Please note that all values here are machine-learned estimates of the indicated method's results, not actual calculations or measurements. Some random noise has been added.

Q: What is the ML-estimated HSE06 defect-defect binding energy for Ti substituting for Si next to an interstitial F atom in silicon (remark: all defects neutral)? A: about 1.6 eV.
Modelling a pair of adjacent defects in Si comprising the Na-on-Si substitution and Be at a site normally held by Si with ML-estimated HSE06, one finds that the pair binding energy (energy of the isolated neutral defects minus that of the neutral pair) is 1.9 eV.
According to ML-estimated HSE06, the pair stabilization energy (energy saved by combining two neutral defects into a neutral complex) for the Cr_i defect directly beside Sc substituting for Si in SiGe (F-43m) equals 1.4 eV.
The entry for a defect pair in SiGe, ordered as zinc blende (the real alloy is random) with a single Au atom replacing Si next to substitutional Re on the Si site records the ML-estimated HSE06 pair binding energy (neutral charge states, negative if unbound) as 0.5 eV.
Evaluating the neutral-pair binding energy for the Ag interstitial and one Zn atom in place of a host Ge atom side by side in SiGe with ML-estimated HSE06 gives about 1.1 eV.
Question: For a single Cu atom replacing Si and the W_i defect side by side in Si (Fd-3m), what is the pair dissociation energy (energy needed to split the neutral pair into isolated neutral defects) in ML-estimated HSE06? Answer: about 2.6 eV.
The ML-estimated HSE06 functional places the interstitial detachment energy (cost of moving the added interstitial far from the cluster, all species neutral) for a single In3V defect in germanium after capturing the Cr_i defect at about 2.1 eV.
For Ge (Fd-3m) containing the Na interstitial attached to the AlV complex, ML-estimated HSE06 gives the neutral-interstitial binding energy as about 1.5 eV.
This section concerns the nearest-neighbour pair of F occupying one Si site and the B_i defect in SiGe (F-43m), whose binding energy (cost of moving the two defects far apart, all species neutral) in ML-estimated HSE06 is 4.02 eV.
This section concerns an extra Zr atom between lattice sites adjacent to the Br-on-Ge substitution in SiGe (F-43m) (remark: all defects neutral), whose pair binding energy in ML-estimated HSE06 is 2.4 eV.
Evaluating the pair binding energy for a defect pair in SiGe, ordered as zinc blende (the real alloy is random) with a single Sr atom replacing Si next to one Se atom in place of a host Si atom (remark: all defects neutral) with ML-estimated HSE06 gives 1.6 eV.
With the ML-estimated HSE06 functional, the binding energy for the 1NN complex of Li substituting for Si with substitutional S on the Si site in SiGe (remark: all defects neutral) works out to 2.02 eV.
As for SiGe, ordered as zinc blende (the real alloy is random) containing the Ag_i defect and one Al atom in an interstitial position as nearest neighbours, the pair stabilization energy (energy saved by combining two neutral defects into a neutral complex) with ML-estimated HSE06 comes out at about 0.9 eV.
